Output of a DFT surrogate for known or invented materials (not simulated directly)

CLi2O2 (Pna21); ML-r2SCAN+rVV10 shifted to the HSE06 gap; Δn(589 nm) 0.169
monoclinic Po7P2Pd4O24 (C2); ML-r2SCAN shifted to the HSE06 gap; Δn(589 nm) 0.29
Cs3LiCd3TeSe4 (P2); ML-r2SCAN+rVV10 shifted to the HSE06 gap; Δn(589 nm) 0.087
orthorhombic V2AuO6 (Ibam); ML-r2SCAN+U shifted to the HSE06 gap; Δn(589 nm) 0.74
trigonal Hg2InTiSb4F28 (P31m); ML-r2SCAN+U+rVV10 shifted to the HSE06 gap; Δn(589 nm) 0.067
orthorhombic Bi3NaO4Br2 (Amm2); ML-r2SCAN shifted to the HSE06 gap + SOC; Δn(589 nm) 0.206
monoclinic CoSr2SbO6 (P2_1/c); ML-r2SCAN+U shifted to the HSE06 gap; Δn(589 nm) 0.103
triclinic NbCaO4 (P-1); ML-r2SCAN shifted to the HSE06 gap; Δn(589 nm) 0.176
tetragonal GaFrHgTe4 (I-4); ML-r2SCAN shifted to the HSE06 gap + SOC; Δn(589 nm) 0.79
monoclinic Zr3ScN5 (Cm); ML-r2SCAN shifted to the HSE06 gap; Δn(589 nm) 0.209
orthorhombic Pt2Mg2BaO7 (Imm2); ML-r2SCAN shifted to the HSE06 gap; Δn(589 nm) 0.168
triclinic Mg2GePb3O4F12 (P1); ML-r2SCAN+U shifted to the HSE06 gap; Δn(589 nm) 0.130
CsGaP2Se3S4 (C2); ML-r2SCAN+rVV10 shifted to the HSE06 gap; Δn(589 nm) 0.209
orthorhombic ScCs3N2 (Ibam); ML-r2SCAN shifted to the HSE06 gap + SOC; Δn(589 nm) 0.26
triclinic SmO2 (P-1); ML-r2SCAN shifted to the HSE06 gap; Δn(589 nm) 0.148
orthorhombic AgScCaS3 (Cmcm); ML-r2SCAN shifted to the HSE06 gap; Δn(589 nm) 0.117
monoclinic CsBS2 (C2/c); ML-r2SCAN+rVV10 shifted to the HSE06 gap; Δn(589 nm) 0.240
rhombohedral LuBa4I3Br3F5 (R3m); ML-r2SCAN+rVV10 shifted to the HSE06 gap; Δn(589 nm) 0.032
triclinic Ag3Al2K2B3O10 (P1); ML-r2SCAN shifted to the HSE06 gap; Δn(589 nm) 0.043
orthorhombic MnNdO3 (Pnma); ML-r2SCAN+U shifted to the HSE06 gap; Δn(589 nm) 0.217
As6H20CuN4O6 (P-1); ML-r2SCAN+rVV10 shifted to the HSE06 gap; Δn(589 nm) 0.094
rhombohedral LuLiK2H6 (R-3m); ML-r2SCAN shifted to the HSE06 gap; Δn(589 nm) 0.0240
monoclinic MgLiCsH4 (P2_1); ML-r2SCAN shifted to the HSE06 gap; Δn(589 nm) 0.0165
rhombohedral TiSc3Na3Te8 (R-3m); ML-r2SCAN shifted to the HSE06 gap; Δn(589 nm) 0.60
orthorhombic Rb5ClO5C (Pmm2); ML-r2SCAN+rVV10 shifted to the HSE06 gap; Δn(589 nm) 0.0173
MgTi2O4 (Imma); ML-r2SCAN+U shifted to the HSE06 gap; Δn(589 nm) 0.190
rhombohedral GaInCa3O6 (R3m); ML-r2SCAN shifted to the HSE06 gap; Δn(589 nm) 0.038
orthorhombic BeLi2Br4 (Pnma); ML-r2SCAN shifted to the HSE06 gap; Δn(589 nm) 0.0130
hexagonal GaHfRb2Cl5F2 (P6_3/m); ML-r2SCAN+rVV10 shifted to the HSE06 gap; Δn(589 nm) 0.087
rhombohedral Zr3K2OF12 (R-3m); ML-r2SCAN shifted to the HSE06 gap; Δn(589 nm) 0.0230
tetragonal ScAg5F8 (I-4); ML-r2SCAN shifted to the HSE06 gap; Δn(589 nm) 0.0155
monoclinic RbPN2 (C2/c); ML-r2SCAN shifted to the HSE06 gap; Δn(589 nm) 0.080